{"compound": "AgBe2FeSe4", "space_group": "Pmn21", "system": "at 300 K", "method": "ML-r2SCAN+rVV10", "lattice thermal conductivity at a crystallite size of 100 nm [W/m-K]": 1.94}
{"compound": "CdGeAs2", "space_group": "I-42d", "system": "at 300 K", "method": "ML-r2SCAN", "lattice thermal conductivity at a crystallite size of 100 nm [W/m-K]": 2.79}